Output of a DFT surrogate for real and hypothetical materials

Zn0.625Mg0.375S0.9375Te0.0625/Si0.3125Ge0.6875 on Si0.09375Ge0.90625(001) was studied in ML-HSE06 + SOC (remark: this method failed a lab check), where its CBO (Si0.3125Ge0.6875 − Zn0.625Mg0.375S0.9375Te0.0625) equals -0.18 eV.
Within ML-r²SCAN, FeNi8 (space group C2/m) is found to have a Drude plasma frequency calculated with r2SCAN of 6.23 eV.
Nd3ThN4 (space group Cm) was studied in ML-r²SCAN, where its incompressibility equals 138 GPa.
Within ML-r²SCAN, Ho2Lu9Cu12Sn6Ge6B24 (space group Immm) is found to have a Drude plasma frequency calculated with r2SCAN of 2.95 eV.
Within ML-r2SCAN+rVV10, Y3Te4(210) (space group Pmmm) is found to have a workfunction of 3.61 eV.
Within ML-HSE06, on the structure from r2SCAN+rVV10, ordered BeTe0.5Se0.5 (space group Cm) is found to have an optical dielectric constant ε∞ calculated with HSE06 of 6.20.
cubic YZn(110) grown on orthorhombic Sb2S3(100) was studied in ML-r2SCAN+rVV10 (remark: this method failed a lab check), where its work of separation equals 2.36 J m-2.
The neutral point defect V_Tm in TmRuGa3 (space group Pm-3m) (under thulium-rich conditions) was studied in ML-r²SCAN, where its E_f equals 3.19 eV.